- film of Sb (0001) on Sc2Si2O7 (111) (thortveitite structure): ML-r2SCAN+rVV10 (remark: this method failed a lab check) work of separation 0.29 J/m^2
- yttrium gold silicide (YAu4Si2) [Cmmm], (150) slab: ML-r²SCAN work function 4.50 eV
- VNi2Te3 bilayer: ML-r2SCAN+rVV10 (remark: this method failed a lab check) work of separation 0.357 J/m^2
- calcium aluminum silicide (Ca4Al3Si) [Pmm2]: ML-r²SCAN predicted bandgap 0.00 eV
- film of Bi (0001) on YOF (0001) (rhombohedral oxyfluoride structure): ML-r2SCAN+rVV10 with HSE06 band edges electron barrier height 3.09 eV
- Li3RhH6 [Pnma]: ML-r²SCAN average electron effective mass 0.62 m_e
- glassy aluminum bismuth oxide (Al0.66Bi0.34O1.5): ML-r2SCAN+rVV10 (remark: a learned potential made the glass) material density 5.61 g/cc
- TaON (100) [P21/c]/SiSe2 (100) [Ibam]: ML-r2SCAN+rVV10 with HSE06 band edges hole barrier from TaON into SiSe2 -0.97 eV
- glassy Mg-B-O-N (cation ratio Mg:B = 63:37, N/(N+O) = 0.59): ML-r2SCAN with HSE06's shift (remark: a learned potential made the glass; this method failed a lab check) predicted Tauc gap 3.97 eV
- glassy YSiLaOx (Y:Si:La = 39:38:23): ML-HSE (remark: a learned potential made the glass) predicted bandgap with tail states 5.58 eV
- potassium indium telluride (KInTe2) [P-4m2], (115) slab: ML-r²SCAN valence band maximum below the vacuum level 4.88 eV
- Sm5W5Br2Cl3O20 [Fdd2]: ML-r²SCAN (remark: without LO-TO splitting) maximum zone-center phonon frequency (no LO-TO splitting) 1001 cm-1
- glassy AlZrHfOx (Al:Zr:Hf = 55:36:9): ML-r2SCAN with HSE06's shift (remark: a learned potential made the glass; this method failed a lab check) predicted Tauc gap 5.45 eV
- amorphous Al44B29Ca15Si12 oxide: ML-r²SCAN (remark: a learned potential made the glass) total dielectric constant (electronic + ionic) 6.82
- NaMgAs (001) [P4/nmm] covered by WTe2 (001) [Pmn21]: ML-r2SCAN+rVV10 with HSE06 band edges (remark: this method failed a lab check) electron barrier height 1.68 eV
- Ag2In2Se3S [C2], In-on-Ag antisite (InAg), at the allowed chemical potentials that minimize its formation energy: ML-r2SCAN with HSE06 band edges (remark: further charges may be stable) defect formation enthalpy with the Fermi energy at midgap 0.51 eV
- scandium niobium silver sulfide (Sc6Nb3Ag3S10) [P-3m1]: ML-r²SCAN predicted bandgap 0.00 eV
- La5TaNb2Ag2Bi2 (001) surface [P4/mmm]: ML-r²SCAN work function 3.50 eV
- cadmium telluride [F-43m], interstitial Cu (Cu_i): ML-HSE (remark: further charges may be stable) (0/1+) donor level above the valence band 1.60 eV
- Si5O9Te [P21]: ML-r2SCAN and PBEsol ε(0) 4.67
- thulium manganese germanide (Tm2Mn3Ge5) [Ibam], (211) slab: ML-r²SCAN work function 4.07 eV
- film of La (111) on TiO2 (101) (rutile structure): ML-r2SCAN+rVV10 with HSE06 band edges electron barrier height 0.35 eV
- In0.125Al0.875As/GaAs on Ge(110): ML-HSE06 with spin–orbit coupling (remark: this method failed a lab check) electron barrier from In0.125Al0.875As into GaAs -0.09 eV
- AlGaN2 (0001) covered by EuSi2: ML-r2SCAN with HSE06 band edges (remark: this method failed a lab check) electron barrier height 0.89 eV
- Na6Ca4Mo4N2O13 [C2/m]: ML-r²SCAN modulus of rigidity 66 GPa
- strontium chromium oxide (Sr2CrO4) [P21/c]: ML-r2SCAN+U valence-band hole effective mass 10.2 m_e
- BaIn(BO3)F2 [P63/m], In vacancy defect (VIn), at the allowed chemical potentials that minimize its formation energy: ML-r2SCAN with HSE06 band edges (remark: further charges may be stable) defect formation enthalpy with the Fermi energy at midgap 3.74 eV
- lutetium scandium platinum antimonide (LuScPt2Sb2) [P-4m2]: ML-r²SCAN electronic dielectric constant 16.7
- Fe5Ge2W3C3O27 [P-1]: ML-HSE predicted bandgap 3.22 eV
- MnCrN2O7 [P21/c]: ML-PBEsol+U electronic dielectric constant 3.77
- InGaP2 (001) covered by YB2: ML-r2SCAN with HSE06 band edges (remark: this method failed a lab check) electron barrier height 0.61 eV
- glassy AlSiYOx (Al:Si:Y = 55:25:20): ML-r²SCAN (remark: a learned potential made the glass) formation energy per atom -3.22 eV per atom